Machine-learning estimates, not calculations

surrogate r2SCAN+rVV10 gives P21/m ZrTe3(001) on Cmcm VB(001) an ideal work of separation (W_sep) of 1.69 J m⁻².
surrogate r2SCAN+rVV10 gives a V3B4(110)/Si(100) stack (remark: this method failed a lab check: work of separation) an ideal work of separation (W_sep) of 2.69 J m⁻².
surrogate r2SCAN+rVV10 gives a BaAu2O4(110)/CaI2(0001) stack an ideal work of separation (W_sep) of 0.2 J m⁻².
surrogate r2SCAN+rVV10 predicts that Zn(0001) on MoN-terminated MoN(11−20) (remark: this method has passed no lab check, and failed one on pairs that react) has a separation work of 2.08 J m⁻².
surrogate r2SCAN+rVV10 gives a Ni2In3(10-10)/HfMo2(110) stack an ideal work of separation (W_sep) of 3.67 J m⁻².
surrogate r2SCAN+rVV10 gives a V2AlC(0001)/KLaS2(10-11) stack (remark: this method failed a lab check: work of separation) an ideal work of separation (W_sep) of 1.71 J m⁻².
surrogate r2SCAN+rVV10 predicts that a Ti2GaN(0001)/δ-NbN(100) stack has an ideal work of separation (W_sep) of 3.63 J m⁻².
surrogate r2SCAN+rVV10 gives a Ti3InN(100)/Mo2B(211) stack an ideal work of separation (W_sep) of 4.14 J m⁻².
surrogate r2SCAN+rVV10 gives a Bi(0001)/OsP2(001) stack (remark: this method failed a lab check: work of separation) an ideal work of separation (W_sep) of 1.05 J m⁻².
surrogate r2SCAN+rVV10 predicts that a Na2S(111)/LiF(100) stack has an ideal work of separation (W_sep) of 0.27 J m⁻².
surrogate r2SCAN+rVV10 gives a HfGe2(021)/Pd(111) stack an ideal work of separation (W_sep) of 3.52 J m⁻².
surrogate r2SCAN+rVV10 gives a Ni3C(10-14)/HfMo2(111) stack an ideal work of separation (W_sep) of 5.28 J m⁻².
surrogate r2SCAN+rVV10 predicts that a Cd(10-10)/Bi2GeO5(100) stack (remark: this method failed a lab check: work of separation) has an ideal work of separation (W_sep) of 0.71 J m⁻².
surrogate r2SCAN+rVV10 predicts that a Cu2MgSiS4(010)/LiO(10-10) stack has an ideal work of separation (W_sep) of 0.25 J m⁻².
surrogate r2SCAN+rVV10 predicts that a Mo(100)/Sr2Ru3O10(10-1) stack has an ideal work of separation (W_sep) of 4.67 J m⁻².
surrogate r2SCAN+rVV10 predicts that a BeSe(110)/CdP2(110) stack has an ideal work of separation (W_sep) of 0.52 J m⁻².